ML estimates.

ML-DFT-r2SCAN run on CaCo2In9 [No. 191], (0001) face finished: surface energy γ = 0.7 J/m²
ML-DFT-HSE06 run on La8Pm2Y7RhO27 [No. 2] (remark: 4f levels left out) finished: estimated band gap = 3.8 eV